Approximate values from a learned model for possibly hypothetical materials (not first-principles results)

We ran ML-HSE06 on H at an interstitial site in Sr(NO3)2 [Pa-3, cubic] (remark: further charges may be stable) and found that its ε(+/0) − Ev is 3.0 eV.
We ran ML-r2SCAN with HSE06 band edges on Sc on Lu's site in Lu15Bi16ReO48 [P1] (remark: further charges may be stable) and found that its ε(+/0) − Ev is 0.5 eV.